Output of a DFT surrogate for possibly hypothetical materials (not first-principles results)

compound & space group & case & functional & remark & result \\
\hline
CaRu2GeC & Cmcm & - & ML-r²SCAN & - & modulus of elasticity in shear 57 GPa \\
ordered Ca0.75Sr0.25O & Cmmm & Dy on the Ca site (DyCa) & ML-DD-RSH-CAM & further charges may be stable; 4f levels left out & charge-state transition level (0/1+) referenced to the VBM 6.5 eV \\
Li3Nb2V2Co3O16 & P1 & - & ML-r2SCAN+U & - & ΔEf -2.2 eV atom⁻¹ \\
Mg5ScCd14Rh & P4/mmm & - & ML-r²SCAN & - & ΔEf -0.1 eV atom⁻¹ \\